Estimates for ideal, clean interfaces

cubic gallium nitride (110) on a cubic carbon(110) substrate was studied in ML-r2SCAN+rVV10, where its W_sep equals 2.95 J/m².
Re(0001) on IrO2(110) (rutile structure) was studied in ML-r2SCAN+rVV10 (remark: this method has passed no lab check, and failed one on pairs that react), where its W_sep equals 3.49 J/m².
hexagonal SrPd5(10-10) on a hexagonal ThNi2(0001) substrate was studied in ML-r2SCAN+rVV10, where its W_sep equals 4.07 J/m².
P4/nmm PaAs2(001) on I4/mmm NbPd3(001) was studied in ML-r2SCAN+rVV10, where its W_sep equals 3.42 J/m².
tetragonal tungsten monoboride (001) on a titanium disilicide (010) (Cmcm) substrate was studied in ML-r2SCAN+rVV10, where its W_sep equals 4.14 J/m².
Within ML-r2SCAN+rVV10, Pm-3m Ni3Si(110) on I4/mmm SrGa4(101) is found to have a W_sep of 3.5 J/m².
P63/mmc Nb2GaC(0001) on P-3m1 Nd2O2S(0001) was studied in ML-r2SCAN+rVV10 (remark: this method failed a lab check: work of separation), where its W_sep equals 2.05 J/m².
cubic bismuth ruthenate (111) on a cubic palladium(111) substrate was studied in ML-r2SCAN+rVV10, where its W_sep equals 2.12 J/m².
Within ML-r2SCAN+rVV10, cubic dititanium carbide (111) on a tetragonal V3B2(110) substrate is found to have a W_sep of 5.68 J/m².
tetragonal NbGa3(112) on an orthorhombic zirconium disilicide (001) substrate was studied in ML-r2SCAN+rVV10, where its W_sep equals 2.49 J/m².
Within ML-r2SCAN+rVV10, Fm-3m ErSb(100) on F-43m SiC(100) (remark: this method failed a lab check: work of separation) is found to have a W_sep of 3 J/m².
cubic niobium nitride (100) on a rhombohedral HgIn(10-14) substrate was studied in ML-r2SCAN+rVV10, where its W_sep equals 1.26 J/m².